# Surrogate-model predictions for materials that may not exist (not calculations)

GaAs–GaSb0.1875As0.8125 heterointerface, (110) orientation, at the in-plane lattice constant of InP
functional: ML-HSE06 + spin-orbit coupling
remark: this method failed a lab check
valence band step from GaAs0.8125Sb0.1875 to GaAs: -0.1 eV

Ga0.4375Al0.5625P–AlP heterointerface, (001) orientation, at the in-plane lattice constant of In0.875Al0.125As
functional: ML-HSE06 + spin-orbit coupling
remark: this method failed a lab check
valence band step from AlP to Al0.5625Ga0.4375P: 0.2 eV

GaSb0.625As0.375–In0.125Al0.4375Ga0.4375As heterointerface, (001) orientation, at the in-plane lattice constant of InP
functional: ML-HSE06 + spin-orbit coupling
remark: this method failed a lab check
valence band step from In0.125Al0.4375Ga0.4375As to GaAs0.375Sb0.625: 0.6 eV

Al0.875Ga0.125As0.0625Sb0.9375–ZnTe0.75S0.25 heterointerface, (001) orientation, at the in-plane lattice constant of GaAs0.3125Sb0.6875
functional: ML-HSE06 + spin-orbit coupling
remark: this method failed a lab check
valence band step from ZnS0.25Te0.75 to Al0.875Ga0.125As0.0625Sb0.9375: 0.7 eV